Machine-learning estimates, not calculations

* zinc-blende GaAs (F-43m), B on Ga's site next to S on As's site: surrogate DFT-HSE06 binding energy Eb for B_{Ga}^{0} + S_{As}^{+} ⇌ (B_{Ga}-S_{As})^{+} (> 0 is attractive) -0.27 eV
* bixbyite In2O3 (Ia-3), Be on In's site next to Hf on In's site: ML-DFT-HSE06 binding energy Eb for neutral pair from neutral constituents (> 0 is attractive) 1.99 eV
* silicon-I, S substitutional next to an Ag substitutional (S_{Si}–Ag_{Si}): ML-DFT-HSE06 binding energy Eb for neutral pair from neutral constituents (> 0 is attractive) 2.43 eV
* monoclinic hafnium oxide, vacancy on the Hf sublattice next to an O antisite on the Hf site (V_{Hf}–O_{Hf}): ML-predicted DFT-HSE06 binding energy Eb for Fermi energy at mid-gap (> 0 is attractive) 1.21 eV
* β-Si3N4 (P63/m), Be on Si's site next to Sc on Si's site: ML-DFT-HSE06 binding energy Eb for Be_{Si}^{0} + Sc_{Si}^{0} ⇌ (Be_{Si}-Sc_{Si})^{0} (> 0 is attractive) 1.25 eV
* A-type lanthanum oxide, Cu on the La site next to Al on the La site (Cu_{La}–Al_{La}): ML-DFT-HSE06 binding energy Eb for Al_{La}^{-} + Cu_{La}^{2-} ⇌ (Al_{La}-Cu_{La})^{3-} (> 0 is attractive) 0.11 eV
* HfZrO4 (Pc), Al on Zr's site next to Ge on Hf's site, an ordered alloy: ML-estimated DFT-HSE06 binding energy Eb for Al_{Zr}^{-} + Ge_{Hf}^{2-} ⇌ (Al_{Zr}-Ge_{Hf})^{3-} (> 0 is attractive) 0.07 eV
* CuAu-I ordered InGaAs2 (P-4m2), N on As's site next to interstitial Fe, an ordered alloy: estimated DFT-HSE06 binding energy Eb for Fermi energy at the valence band edge (> 0 is attractive) 0.17 eV
* wurtzite GaN (P63mc), Na on Ga's site next to Se on N's site: ML-estimated DFT-HSE06 binding energy Eb for neutral pair from neutral constituents (> 0 is attractive) 3.59 eV
* cubic diamond (carbon), Si substitutional next to a Sc substitutional (Si_{C}–Sc_{C}): ML-DFT-HSE06 binding energy Eb for Sc_{C}^{+} + Si_{C}^{0} ⇌ (Sc_{C}-Si_{C})^{+} (> 0 is attractive) 1.49 eV
* α-quartz silica, Li at an interstitial site next to Ge on the Si site (Li_{i}–Ge_{Si}): ML-DFT-HSE06 binding energy Eb for Ge_{Si}^{0} + Li_{i}^{+} ⇌ (Ge_{Si}-Li_{i})^{+} (> 0 is attractive) 0.02 eV
* IGZO (#10), W on the Ga site next to Mn on the Zn site (W_{Ga}–Mn_{Zn}), ordered mixed crystal: ML-DFT-HSE06 binding energy Eb for Fermi energy at mid-gap (> 0 is attractive) 0.05 eV